# Neural-network predictions for possibly hypothetical materials

ML-r2SCAN gives KCaN3H6 (P2_1/c, #14) a predicted band gap of 2.83 eV. ML-r2SCAN gives Cu3V deposited on a-HfO2 (remark: a learned potential made the glass; this method failed a lab check) an effective gate work function φ_m,eff of 3.98 eV. ML-r2SCAN+rVV10 gives a film of Os (0001) on Ga2O3 (100) (β-gallia structure) (remark: this method failed a lab check) a W_sep of 1.09 J/m^2. ML-RPBE gives a (02-21)-oriented Ga7Ba12O surface (R-3, #148) a Cl adsorption energy (RPBE) of -2.84 eV. ML-r2SCAN gives a dilute Mn solute in Hf (P6/mmm) an enthalpy of solution from the pure element of 0.48 eV. ML-r2SCAN+rVV10 gives a film of Ir (111) on Mo-terminated Mo3Si (001) (A15 type) (remark: this method failed a lab check) a W_sep of 4.71 J/m^2. ML-r2SCAN+rVV10 with HSE06 band edges gives 1L-ZrS2/Ag (110) (remark: this method failed a lab check) a Schottky barrier height for electrons of 0.29 eV. ML-HSE06+SOC gives GaAs0.6875Sb0.3125/AlAs on GaAs(001) (remark: this method failed a lab check) a valence band lineup (GaAs0.6875Sb0.3125 measured from AlAs) of 1.09 eV. ML-r2SCAN+rVV10 predicts that amorphous Pb30Sn26Te31Se13 (remark: a learned potential made the glass) has a ρ of 6.68 g cm⁻³. ML-r2SCAN predicts that Sc2B8PbO16 (R3c, #161) (remark: without LO-TO splitting) has a highest-frequency Γ mode without LO–TO splitting of 1511 cm^-1. ML-r2SCAN+rVV10 predicts that a film of Ti (0001) on LiTaO3 (11−20) (lithium niobate type) (remark: this method failed a lab check) has a W_sep of 3.07 J/m^2. ML-r2SCAN gives the (001) surface of Mg6InGe2 (Immm) a specific surface energy of 0.76 J/m^2.